Estimates for ideal, clean interfaces

When P6/mmm YB2(10-11) on Fm-3m HoN(100) is calculated with ML-predicted r2SCAN+rVV10 (remark: this method failed a lab check: work of separation), the W_sep is 1.93 J/m².
We ran ML-predicted r2SCAN+rVV10 on cubic SrTe(100) on orthorhombic MoO3(100) and found that its W_sep is 0.48 J/m².